Rough figures, taken from calculations and perturbed at random.

Q: What is the approximate HSE06 transition level ε(0/-1) measured down from the CBM for an In vacancy (VIn) in CuAu-I ordered GaInAs₂ (#115, compositionally ordered alloy) (remark: v_In can rearrange into a lower defect)? A: about 0.65 eV.
Note on a vacancy of O next to interstitial H in alpha-quartz GeO2 (P3121): binding energy (isolated defects minus complex) for neutral defects with approximate HSE06 is about 1.5 eV.
Method: approximate r2SCAN+rVV10 with HSE06 band edges; property: conduction-band edge of SrN₂O₆ above that of Si₃N₄; structure: SrN₂O₆(110) on trigonal silicon nitride (10-10); value: about -2.86 eV.
Approximate r2SCAN | Ga in hcp Co at 750 K | most negative segregation energy | about -0.06 eV
Q: What is the approximate HSE06 interfacial segregation energy relative to bulk InP for Zn incorporated on Al or In sites at the In₀.₅Al₀.₅As/InP(001) heterojunction interface (impurity sheet density 1.43×10¹⁴ cm⁻²)? A: -0.25 eV.
Turning to boron incorporated on aluminum, gallium or indium sites at the interface between In₀.₅Al₀.₅P and the In₀.₅Ga₀.₅P(001) substrate (impurity sheet density 1.55×10¹⁴ cm⁻²), the approximate HSE06 interfacial segregation energy relative to bulk In₀.₅Al₀.₅P amounts to -0.1 eV.
Based on approximate r2SCAN, the relative energy of the most stable configuration found at 3.64 Å separation (q = -2, closest pair set to zero) for Mg on Ga's site next to N on O's site in β-Ga2O3 (C2/m) is estimated at -0.33 eV.
[approximate r2SCAN (VASP, relaxed, force limit: 0.01)] The change in n-type Schottky barrier height for P for Si in plane 2 (site 2, with 3 Ge and 1 Si as neighbours) at a contact of amorphous Ti0.50(Si,Ge)0.50 on Si0.5Ge0.5, sample 11 is about -0.6 eV.
What does approximate r2SCAN with HSE06 band edges give for the Schottky barrier Φ_p of Ta2B on Si(001) (remark: this method failed its lab check)? 0.36 eV.
Based on approximate r2SCAN, the transition level ε(+1/0) measured from the VBM for Mo on Ga's site in beta-Ga2O3 (C2/m) is estimated at about 2.50 eV.
Applied to the F-N pair (FO–NO) in hexagonal lanthanum(III) oxide (remark: the host may rearrange around F_O–N_O(+6); F_O–N_O(+6) may not be converged; the host may rearrange around F_O–N_O(+5); F_O–N_O(+5) may not be converged), approximate PBE0 gives the transition level ε(+6/+5) measured from the VBM as about 1.27 eV.
At the approximate r2SCAN level, the E(Si site, 6th atomic layer of Si₀.₂₅Ge₀.₇₅) − E(main interface site) for Ge on (001)-oriented Si₀.₂₅Ge₀.₇₅ with Sb occupying Ge or Si lattice sites at the interface (impurity sheet density 1.59×10¹⁴ cm⁻²) (remark: the alloy is an ordered stand-in) is 0.07 eV.
The approximate PBE0 binding energy (isolated defects minus complex) for Be_Ga (q = -1) + Be_Ga (q = 0) → (Be_Ga–Be_Ga) (q = -1) for the Be-Be pair (BeGa–BeGa) in monoclinic gallia is about 0.33 eV.
For Y on Al's site next to interstitial N in wurtzite AlN (P63mc), the transition level ε(+1/0) measured from the VBM at the approximate HSE06 level of theory is about 2.16 eV.
Within the approximate r2SCAN+rVV10 with HSE06 band edges approximation, the conduction-band edge of ScOBr above that of In₂Se₃-tet for the 2D heterostructure scandium oxybromide/In2Se3-tet takes the value 0.69 eV.
We report the approximate r2SCAN unrelaxed work of separation for a-Al₂O₃ with a Ni₃Be metal gate (remark: a learned potential made the glass) as about 1.45 J/m².
With the approximate HSE06 functional, the solute energy within Al₀.₂₅Ga₀.₇₅As referenced to that within GaAs for F_i at the Al₀.₂₅Ga₀.₇₅As/GaAs(001) heterointerface (impurity sheet density 1.56×10¹⁴ cm⁻²) works out to -0.6 eV.
Approximate HSE06 predicts the segregation energy from bulk Si for selenium substituted for germanium or silicon at the interface of Si₀.₅Ge₀.₅ grown on Si(001) (impurity sheet density 1.69×10¹⁴ cm⁻²) (remark: the alloy is an ordered stand-in) to be 0.08 eV.
